Values estimated by a neural network for possibly hypothetical materials (not first-principles results):

1. PtF₄(100) deposited on RuSi(110): ML-r2SCAN+rVV10 with HSE06 band edges VBO (PtF₄ relative to RuSi) -1.59 eV
2. junction between β-Al₀.₂₅In₀.₂₅Ga₁.₅O₃ and β-Ga₁.₂₅Al₀.₇₅O₃ on a (001) β-Al₀.₅Ga₁.₅O₃ substrate: an ML model of a dielectric-dependent hybrid + SOC (remark: this method failed a lab check) VBO (β-Al₀.₂₅In₀.₂₅Ga₁.₅O₃ relative to β-Al₀.₇₅Ga₁.₂₅O₃) 0.10 eV
3. PdAl (Pm-3m): ML-r²SCAN bare plasma frequency ω_pl 8.34 eV
4. amorphous selenium-sulfur (80 at.% Se and 20 at.% S): ML-r²SCAN (remark: a learned potential made the glass) total dielectric constant (electronic + ionic) 7.21
5. rhombohedral O3 Pb1 Pt1 (R-3, rhombohedral): ML-r2SCAN+rVV10 effective mass of holes 1.21 m₀
6. amorphous As28Sb21Te51: ML-r2SCAN+D3 (remark: a learned potential made the glass) ΔE_f 0.07 eV per atom
7. monoclinic Be2 Ge3 O8 (C2/m, monoclinic): ML-r2SCAN, quasi-harmonic to first order r2SCAN-calculated average linear thermal expansivity at room temperature 5.2 ×10⁻⁶ K⁻¹
8. a-Al₀.₆₆Y₀.₁₉Si₀.₁₅Ox: an ML model of a learned potential ρ_mass 3.32 g cm⁻³
9. monoclinic Al4 Mg1 O7 (001) (C2/c, monoclinic), from the bulk band edges: ML-r²SCAN E_vac − E_VBM 8.19 eV
10. rhombohedral Hf1 O3 Zn1 (R3c, rhombohedral), vacancy-mediated oxygen self-diffusion, ion charge: -2, path: the easiest: ML-r2SCAN on a learned potential's paths diffusion energy barrier 0.84 eV
11. rhombohedral Cu1 Se2 Sr1 (01-18) (R-3m, rhombohedral): ML-r2SCAN+rVV10 surface energy σ 0.37 J m-2
12. cubic Li2 Sb1 Tl1 (Fm-3m, cubic): ML-G0W0 with spin-orbit coupling predicted electronic band gap 0.35 eV
13. a-SiO₂/a-HfO₂ heterostructure with a ternary oxide interlayer of 75 cation% Gd and 25 cation% Mo: ML-r²SCAN (remark: a learned potential made the glass; this method failed a lab check; the HfO2 is largely crystalline) V_t shift -0.335 V
14. AlAs/AlAs0.5625P0.4375 on Ta(001): ML-HSE06 + SOC (remark: this method failed a lab check) CBO (AlAs₀.₅₆₂₅P₀.₄₃₇₅ relative to AlAs) -0.19 eV
15. amorphous Si66Al20Zn14 oxide: ML-r²SCAN (remark: a learned potential made the glass) total dielectric constant (electronic + ionic) 5.24
16. KBa4SiS4 (Pban), (100) surface: an ML model of the study of adsorption in HSE06 (starting from r2SCAN+rVV10's structures) CO adsorption energy (HSE06) -0.62 eV